# A fitted model's guesses for known or invented materials (not simulated directly)

| Crystal | Theory | Remark | φBn [eV] |
|---|---|---|---|
| Sn(100)/SnSe monolayer | ML-r²SCAN+rVV10 with HSE06 band edges | this method failed a lab check | 0.72 |
| monolayer PdSe2 on 1T-TaSe2 | ML-r²SCAN+rVV10 with HSE06 band edges | this method failed a lab check | 1.29 |
| monolayer α-In2Se3 (tetrahedral In down) on Mg(0001) | ML-r²SCAN+rVV10 with HSE06 band edges | this method failed a lab check | 0.07 |
| monolayer GaSe on RuAl(110) | ML-r²SCAN+rVV10 with HSE06 band edges | this method failed a lab check | 1.00 |
| Os(0001)/SnS2 monolayer | ML-r²SCAN+rVV10 with HSE06 band edges | this method failed a lab check | 0.76 |
| Y(10-10)/BiOI monolayer | ML-r²SCAN+rVV10 with HSE06 band edges | this method failed a lab check | -0.72 |
| monolayer BiOI on graphite | ML-r²SCAN+rVV10 with HSE06 band edges | this method failed a lab check | -0.15 |
| Ta2Se/PdSe2 monolayer | ML-r²SCAN+rVV10 with HSE06 band edges | this method failed a lab check | 0.60 |